A fitted model's guesses for known or invented materials (not simulated directly):

With ML-r2SCAN, we obtain for As8 Be2 Ni3 Sm6 (space group R-3m) a ΔEf of -1.19 eV per atom. With ML-r2SCAN, we obtain for Cu1 Li5 O3 (space group Cccm) an effective mass of electrons of 0.97 m₀. With ML-HSE06, we obtain for Ca2 Mg3 Se4 Te1(010) (space group Imm2) (from the bulk band edges) an ionization potential (IP) of 5.33 eV. Calculations on Cd4 In9 Rb3 Rh6 Tm2 (space group P-3m1) with ML-r2SCAN yield an elastic shear modulus of 15.3 GPa. Calculations on Bi2 I4 O1 (space group P-1) with ML-r2SCAN yield a κL (avg., isotopically pure, 300 K, r2SCAN-BTE) of 0.65 W/mK. With ML-HSE06, we obtain for Co2 O4 Sr1(201) (space group Pnma) (from the bulk band edges) an ionization potential (IP) of 6.02 eV. Calculations on La0.47Te0.35Y0.1Ti0.08O1.025N0.46 glass with ML-r2SCAN (remark: a learned potential made the glass) yield a ΔEf of -2.22 eV per atom. Calculations on Ni(111)/ScB2(10−11) with ML-r²SCAN+rVV10 (remark: this method failed a lab check) yield an interface separation energy of 3.90 J m⁻². Calculations on As6 Fe2 Ir12 Mn4 Sn5 (space group Immm) with ML-r2SCAN yield a Drude plasma energy ħΩ_p of 2.34 eV. With ML-r²SCAN+rVV10, we obtain for amorphous As44Ge22S34 (remark: a learned potential made the glass) a density of 3.87 g/cc. With ML-r2SCAN, we obtain for La in Ni at 550 K a free energy of solute segregation to grain boundaries of -2.20 eV. With ML-r²SCAN+rVV10, we obtain for Ge1 Na2 S1 Se2 (space group Cmc21) (remark: without LO-TO splitting) a top zone-centre optical mode of 378 cm^-1.